These calculated values have been blurred a little, so none is exact

Calculations on Be at an Al site next to Mg in place of one Al atom in w-AlN with approximate HSE06 yield a binding energy (positive if they attract) (between neutral defects) of -0.12 eV. Calculations on Ga on Mg's site next to Ti on Mg's site in B1 MgO with approximate HSE06 yield a binding energy (positive if they attract) (Ga_Mg(-1) + Ti_Mg(0) → Ga_Mg–Ti_Mg(-1)) of 0.29 eV. Calculations on the Sr_Hf-Cu_i pair in monoclinic HfO2 with approximate HSE06 (remark: the host may rearrange around Sr_Hf–Cu_i(-3)) yield a ε(-1/-3) above the valence band maximum of 5.14 eV. Calculations on Be on B's site next to a vacancy of B in cubic BAs with approximate HSE06 yield a transition level above valence band (-1/-2) of 1.51 eV.